Machine-learning estimates, not calculations

Q: What does surrogate r²SCAN+rVV10 give for Ni$_{3}$Si(110)/TaS$_{3}$(10-2)?
A: The interfacial work of separation is 2.21 J m⁻².

Q: What does surrogate r²SCAN+rVV10 give for CoPt(101)/SrGa$_{4}$(112)?
A: The interfacial work of separation is 2.69 J m⁻².

Task: estimate the surrogate r²SCAN+rVV10 result for Ta(110) on Nb$_{2}$O$_{5}$(110) (remark: this method failed a lab check: a work of adhesion's change between two substrates).
Answer: interfacial work of separation 2.54 J m⁻²

Q: What does surrogate r²SCAN+rVV10 give for Bi$_{2}$GeTe$_{4}$(0001)/B(10-11)?
A: The interfacial work of separation is 1.63 J m⁻².

Q: What does surrogate r²SCAN+rVV10 give for Ni(110)/BeSe(110) (remark: this method failed a lab check: work of separation)?
A: The interfacial work of separation is 1.57 J m⁻².

Q: What does surrogate r²SCAN+rVV10 give for CoSn$_{2}$(101)/Sn(110)?
A: The interfacial work of separation is 1.53 J m⁻².

Task: estimate the surrogate r²SCAN+rVV10 result for P(010)/cubic ZnS(100).
Answer: interfacial work of separation 0.37 J m⁻²

Task: estimate the surrogate r²SCAN+rVV10 result for Imm2 SrSi6N8(110) on Pnma BaCu2Se2(001).
Answer: interfacial work of separation 1.71 J m⁻²

Task: estimate the surrogate r²SCAN+rVV10 result for P42/mnm Ti2N(210) on P63/mmc Re(10-10).
Answer: interfacial work of separation 4.99 J m⁻²

Q: What does surrogate r²SCAN+rVV10 give for ScB$_{12}$(110)/TbMg(110)?
A: The interfacial work of separation is 3.45 J m⁻².

Q: What does surrogate r²SCAN+rVV10 give for TiAl(101) on LaScO$_{3}$(010) (remark: this method failed a lab check: a work of adhesion's change between two substrates)?
A: The interfacial work of separation is 1.76 J m⁻².

Task: estimate the surrogate r²SCAN+rVV10 result for P63/mmc Re(0001) on P63/mmc BN(0001) (remark: this method failed a lab check: work of separation).
Answer: interfacial work of separation 0.69 J m⁻²

Q: What does surrogate r²SCAN+rVV10 give for YB$_{4}$(100)/Ni$_{3}$Sn$_{4}$(20-1)?
A: The interfacial work of separation is 2.56 J m⁻².

Task: estimate the surrogate r²SCAN+rVV10 result for Pm-3m LuMg(100) on P63/mmc Pm(0001).
Answer: interfacial work of separation 2.1 J m⁻²

Task: estimate the surrogate r²SCAN+rVV10 result for Co$_{2}$FeSi(110)/SrNb$_{2}$O$_{6}$(010) (remark: this method failed a lab check: work of separation).
Answer: interfacial work of separation 1.47 J m⁻²

Task: estimate the surrogate r²SCAN+rVV10 result for AlInN$_{2}$(010) [wurtzite (10-10)]/SrCO$_{3}$(101).
Answer: interfacial work of separation 0.83 J m⁻²

Task: estimate the surrogate r²SCAN+rVV10 result for Ni$_{3}$Ge(111)/MgB$_{4}$(100) (remark: this method failed a lab check: work of separation).
Answer: interfacial work of separation 2.33 J m⁻²

Q: What does surrogate r²SCAN+rVV10 give for RbHoSe$_{2}$(10-14)/BaMg$_{2}$As$_{2}$(10-11)?
A: The interfacial work of separation is 0.66 J m⁻².

Q: What does surrogate r²SCAN+rVV10 give for Ti$_{5}$Si$_{3}$(0001)/ZrTe(10-10)?
A: The interfacial work of separation is 1.62 J m⁻².

Q: What does surrogate r²SCAN+rVV10 give for CsAu(100)/FeAs$_{2}$(101)?
A: The interfacial work of separation is 0.95 J m⁻².

Task: estimate the surrogate r²SCAN+rVV10 result for TmMg(110)/ZrB$_{12}$(100).
Answer: interfacial work of separation 3.69 J m⁻²

Task: estimate the surrogate r²SCAN+rVV10 result for Fm-3m CaSe(100) on F-43m AlSb(110).
Answer: interfacial work of separation 0.5 J m⁻²

Task: estimate the surrogate r²SCAN+rVV10 result for Sr(111) on VC(001) (remark: this method has passed no lab check, and failed one on pairs that react).
Answer: interfacial work of separation 1.65 J m⁻²

Q: What does surrogate r²SCAN+rVV10 give for Cmcm NiB(111) on Pm-3m LaZn(110)?
A: The interfacial work of separation is 2.95 J m⁻².